Approximate values from a learned model for real and hypothetical materials (not calculations):

With ML-DD-RSH-CAM, we obtain for a fluorine vacancy (VF) in TlCdIn5Cl6F4 [Cm, no. 8] (remark: further charges may be stable) a transition level above valence band (+1/0) of 2.64 eV. With ML-r2SCAN+rVV10 with HSE06 band edges, we obtain for the orthorhombic BaCO3(101)/rhombohedral RbLuS2(0001) interface a valence offset (film less substrate) of -3.53 eV. With ML-HSE06, we obtain for Na2TiSb2O6 [C2/m, no. 12] an estimated band gap of 2.62 eV. Calculations on Li(110) on CdF2(110) (fluorite structure) with ML-r2SCAN+rVV10 (remark: this method failed a lab check) yield a work of separation of 2.47 J/m². With ML-r2SCAN+U, we obtain for PbTiHfO6 [P42nm] (at 300 K) an isotopically pure lattice thermal conductivity of 6.3 W/(m K). Calculations on a dilute Sr solute in elemental bismuth [Cmce, no. 64] with ML-r2SCAN+rVV10 yield a heat of solution from its element of -1.71 eV. Calculations on Cd0.0625Mg0.9375S0.75Te0.25/In0.5Al0.5As0.625P0.375 on InP(001) with ML-HSE06 + SOC (remark: this method failed a lab check) yield an electron barrier from the first layer into the second of -0.34 eV. Calculations on Zr5Tc6CN5 [P3m1, no. 156] with ML-GGA-PBEsol yield a bulk modulus of 291 GPa.